Calculated results with some random noise added

Formula & Symmetry & Case & Theory & Remark & Result \\
\hline
silicon & - & Sb on Si's site next to interstitial O & approximate HSE06 & - & pair binding energy at total charge +1 0.2 eV \\
hafnon, HfSiO4 & - & Y on the Hf sublattice as a nearest neighbour of a single P atom replacing Si & approximate HSE06 & - & energy gain upon P_Si(-1) + Y_Hf(-1) → P_Si–Y_Hf(-2) 0.46 eV \\
CuAu-I ordered InGaAs2 & - & complex of substitutional Te on the As sublattice and a H_i interstitial, an ordered alloy & approximate HSE06 & the host may rearrange around Te_As–H_i(0) & binding energy of the pair in charge state 0 0.87 eV \\
rhombohedral LaAlO3 & R-3c & nearest-neighbour pair of Mg at a site normally held by Al and a vacancy on the O sublattice & approximate HSE06 & - & binding energy of the pair in charge state 0 0.99 eV \\
monoclinic HfO2 & P21/c & In at a site normally held by Hf and the Ta_Hf substitutional defect on neighbouring sites & approximate HSE06 & - & energy gain upon In_Hf(-1) + Ta_Hf(0) → In_Hf–Ta_Hf(-1) 0.34 eV \\
4H-SiC & - & complex of an extra, interstitial N atom and an extra, interstitial N atom & approximate HSE06 & N_i can rearrange into a lower defect & equilibrium binding energy at the conduction band's bottom 1.09 eV \\
wurtzite ZnO & P63mc & one Li atom in place of a host Zn atom paired with F substituting for O at nearest-neighbour distance & approximate HSE06 & a level of Li_Zn(0) may be missing; Li_Zn probably holds its hole too weakly here & binding energy, neutral complex from neutral partners 3.45 eV \\
Hf0.5Zr0.5O2 in hafnia's polar orthorhombic form, with Hf and Zr in alternate (001) planes & - & H at an interstitial site in the first coordination shell of Ti at a site normally held by Hf & approximate HSE06 & - & energy lowering upon pairing, Ti_Hf(+1) + H_i(+1) → Ti_Hf–H_i(+2) -0.29 eV \\
β-Si3N4 & P63/m & complex of a single C atom replacing N and one C atom in place of a host N atom at nearest-neighbour separation & approximate HSE06 & - & binding energy (Fermi level at the valence band's top) 0.12 eV \\
wurtzite GaN & - & B atom occupying a Ga site paired with F in place of one N atom & approximate HSE06 & - & pair binding energy for a Fermi level at the valence band's top 0.74 eV \\
α-quartz SiO2 & - & Al on Si's site next to C on O's site & approximate HSE06 & Al_Si–C_O(0) has rearranged away from the named sites & pair binding energy (Al_Si(-1) + C_O(+1) → Al_Si–C_O(0)) 2.06 eV \\
bulk 2H-MoS2 & - & Ta_Mo substitution beside a N atom occupying a S site & approximate HSE06 & - & binding energy of the complex formed via N_S(-1) + Ta_Mo(-1) → N_S–Ta_Mo(-2) -0.54 eV \\